Properties predicted by machine learning for possibly hypothetical materials (not first-principles results):

amorphous La82B14Ni4 oxide was studied in ML-r2SCAN+rVV10 (remark: a learned potential made the glass), where its elastic modulus (E) equals 77 GPa.